Surrogate-model predictions

zincite (OZn), C–vacancy defect pair (C(Zn)–V(Zn)); estimated hybrid DFT (HSE06); binding energy (positive if they attract) (C_Zn(+2) + v_Zn(-1) → C_Zn–v_Zn(+1)) 2.09 eV
m-HfO₂, Be–Ti defect pair (Be(Hf)–Ti(Hf)); surrogate hybrid DFT (HSE06); binding energy (positive if they attract) (Fermi level at mid-gap) 0.32 eV
quartz (O₂Si) (P3₂21), Al–O defect pair (Al(Si)–Oᵢ); ML-estimated hybrid DFT (HSE06); binding energy (positive if they attract) (Fermi level at mid-gap) 0.21 eV
α-GaN, Mo–Ti defect pair (Mo(Ga)–Ti(Ga)); surrogate hybrid DFT (HSE06); binding energy (positive if they attract) (Mo_Ga(+1) + Ti_Ga(+1) → Mo_Ga–Ti_Ga(+2)) -0.29 eV
monoclinic Ga₂O₃, Be–Fe defect pair (Be(Ga)–Feᵢ); surrogate hybrid DFT (HSE06); binding energy (positive if they attract) (Be_Ga(-1) + Fe_i(+2) → Be_Ga–Fe_i(+1)) 1.69 eV
cubic SZn, complex formed by a S-site vacancy and the vanadium interstitial; ML-hybrid DFT (HSE06); binding energy (positive if they attract) (between neutral defects) 1.88 eV
anatase O₂Ti, Fe–Ni defect pair (Feᵢ–Niᵢ); ML-predicted hybrid DFT (HSE06); binding energy (positive if they attract) (Fe_i(+1) + Ni_i(+2) → Fe_i–Ni_i(+3)) -0.16 eV
3C-SiC (F-43m), B on C's site next to Pt on Si's site; ML-hybrid DFT (HSE06); binding energy (positive if they attract) (B_C(-1) + Pt_Si(-1) → B_C–Pt_Si(-2)) -0.07 eV
zinc-blende AsGa, Cu–Na defect pair (Cu(Ga)–Na(Ga)); estimated hybrid DFT (HSE06); binding energy (positive if they attract) (Fermi level at mid-gap) -0.37 eV
sapphire (Al₂O₃), Cl–Cu defect pair (Cl(O)–Cuᵢ); ML-predicted hybrid DFT (HSE06); binding energy (positive if they attract) (Cl_O(+1) + Cu_i(-1) → Cl_O–Cu_i(0)) 1.28 eV
bixbyite In2O3 (Ia-3), Hf on In's site next to interstitial K; ML-estimated hybrid DFT (HSE06); binding energy (positive if they attract) (Hf_In(+1) + K_i(+1) → Hf_In–K_i(+2)) -0.29 eV
C (Fd3̄m), H–Li defect pair (Hᵢ–Liᵢ); ML-hybrid DFT (HSE06); binding energy (positive if they attract) (H_i(-1) + Li_i(+1) → H_i–Li_i(0)) 3.09 eV
diamond cubic Si, Cl–Se defect pair (Cl(Si)–Se(Si)); estimated hybrid DFT (HSE06); binding energy (positive if they attract) (Fermi level at mid-gap) 2.09 eV
baddeleyite (O₂Zr), Ba–Te defect pair (Ba(Zr)–Te(O)); ML-predicted hybrid DFT (HSE06); binding energy (positive if they attract) (Ba_Zr(-2) + Te_O(0) → Ba_Zr–Te_O(-2)) 0.84 eV
HfO₄Si (I4₁/amd), P–Co defect pair (P(Si)–Coᵢ); estimated hybrid DFT (HSE06); binding energy (positive if they attract) (P_Si(-3) + Co_i(-1) → P_Si–Co_i(-4)) 1.64 eV
ZB InP, Be–S defect pair (Be(In)–S(P)); surrogate hybrid DFT (HSE06); binding energy (positive if they attract) (Be_In(-1) + S_P(+1) → Be_In–S_P(0)) 0.43 eV
InGaZnO₄ (indium gallium zinc oxide) (P2/m), Mg–Cr defect pair (Mg(Ga)–Crᵢ), ordered mixed crystal; estimated hybrid DFT (HSE06); binding energy (positive if they attract) (Mg_Ga(0) + Cr_i(+3) → Mg_Ga–Cr_i(+3)) 1.51 eV
rutile SnO2 (P42/mnm), Mg on Sn's site next to W on Sn's site; estimated hybrid DFT (HSE06); binding energy (positive if they attract) (between neutral defects) 5.04 eV
MgO (magnesium oxide) (Fm3̄m), Na–Ni defect pair (Na(Mg)–Niᵢ); ML-hybrid DFT (HSE06); binding energy (positive if they attract) (Fermi level at the conduction band's bottom) 0.23 eV
Si2N2O (Cmc21), C on N's site next to Ga on Si's site; ML-predicted hybrid DFT (HSE06); binding energy (positive if they attract) (between neutral defects) 0.64 eV
2H-WS2 (P63/mmc), Lu on W's site next to O on S's site; estimated hybrid DFT (HSE06); binding energy (positive if they attract) (Lu_W(-1) + O_S(0) → Lu_W–O_S(-1)) 0.66 eV
diamond-cubic Ge, Sn–Ni defect pair (Sn(Ge)–Niᵢ); ML-predicted hybrid DFT (HSE06); binding energy (positive if they attract) (Sn_Ge(0) + Ni_i(0) → Sn_Ge–Ni_i(0)) -0.03 eV
zinc-blende Si₀.₅Ge₀.₅, Al–vacancy defect pair (Al(Si)–V(Si)), ordered mixed crystal; estimated hybrid DFT (HSE06); binding energy (positive if they attract) (between neutral defects) 0.55 eV
wurtzite AlN, H–O defect pair (Hᵢ–Oᵢ); estimated hybrid DFT (HSE06); binding energy (positive if they attract) (H_i(+1) + O_i(-2) → H_i–O_i(-1)) 2.41 eV
cubic Sc2O3 (Ia-3), Be on Sc's site next to C on O's site; estimated hybrid DFT (HSE06); binding energy (positive if they attract) (Be_Sc(-1) + C_O(-2) → Be_Sc–C_O(-3)) -0.17 eV